amorphous lithium silicon oxynitride (Li₀.₅₂Si₀.₄₈O₀.₉₆₅N₀.₁₇) by ML-r²SCAN (remark: a learned potential made the glass) → static relative permittivity εr 6.78
a-Al₀.₅₉Ba₀.₂₆Si₀.₁₅O₁.₄₅ by ML-r²SCAN (remark: a learned potential made the glass) → static relative permittivity εr 9.3
amorphous aluminum oxynitride (AlO₀.₆₈₉N₀.₅₄₁) by ML-r²SCAN (remark: a learned potential made the glass) → static relative permittivity εr 9.3
a-Se₀.₆₄Te₀.₂₂Ga₀.₁Ag₀.₀₄ by ML-r²SCAN (remark: a learned potential made the glass) → static relative permittivity εr 19.8
amorphous Ti31Si31Pb20Ni18 oxide by ML-r²SCAN (remark: a learned potential made the glass) → static relative permittivity εr 14.0
amorphous Si74Zr26 oxynitride with 40% N by ML-r²SCAN (remark: a learned potential made the glass) → static relative permittivity εr 9.6
amorphous Cu53Mo47 oxide by ML-r²SCAN (remark: a learned potential made the glass) → static relative permittivity εr 13.3
amorphous Y78As22 oxide by ML-r²SCAN (remark: a learned potential made the glass) → static relative permittivity εr 16.5
a-GeHfOx (Ge:Hf = 76:24) by ML-r²SCAN (remark: a learned potential made the glass) → static relative permittivity εr 8.4
amorphous Ga45Zn35In20 oxide by ML-r²SCAN (remark: a learned potential made the glass) → static relative permittivity εr 12.9
a-Si₉N (mass density 2.375 g cm⁻³) by ML-r²SCAN (remark: a learned potential made the glass) → static relative permittivity εr 16.9
a-Nb₀.₆₄Ti₀.₃₆O₂.₃₂ by ML-r²SCAN (remark: a learned potential made the glass) → static relative permittivity εr 26.9
amorphous Hf50Ti44Si6 oxide by ML-r²SCAN (remark: a learned potential made the glass) → static relative permittivity εr 21.2
a-SrMgOx (Sr:Mg = 95:5) by ML-r²SCAN (remark: a learned potential made the glass) → static relative permittivity εr 13.7
a-Bi₀.₇₄Al₀.₂₆Ox by ML-r²SCAN (remark: a learned potential made the glass) → static relative permittivity εr 21.2
amorphous Al60Ti17Ta13Si10 oxide by ML-r²SCAN (remark: a learned potential made the glass) → static relative permittivity εr 11.3